To the reader: each result here is what a machine-learned model estimates the named functional would give, not a calculation or measurement. Some random noise has been added.

For the 1NN complex of one Pd atom in an interstitial position with a single F interstitial in SiGe, ordered as zinc blende (the real alloy is random), the complex binding energy (sum of the two neutral formation energies minus that of the neutral pair) expected from surrogate HSE06 is 1.06 eV.
Evaluating the bulk-to-interface transfer energy (dopant energy at the best interface site minus that in the semiconductor) for amorphous ScTaO4 on Si(001) with a single W interstitial at the interface (remark: an idealized interface; a learned potential made the glass) with surrogate r2SCAN gives 0.2 eV.
With the surrogate r2SCAN functional, the segregation energy (minimum dopant energy over interface sites minus its energy within the semiconductor) for B on a host lattice site at the interface of Ge(001) with an overlayer of ZrSi (remark: an idealized interface) works out to -1.3 eV.
Result for the Pt(111)/α-cristobalite-type SiO2(101) junction incorporating 1.1e15 F atoms per square centimetre (remark: not checked against measurements), surrogate r2SCAN level, relaxed adhesion energy (work per area to split the interface, minimized over which surface keeps the impurity): about 0.3 J/m².
For O on the P sublattice and a single Al atom replacing In on neighbouring sites in zinc-blende InP, the defect-pair binding energy (all species neutral, positive for attraction) at the surrogate HSE06 level of theory is about 0.5 eV.
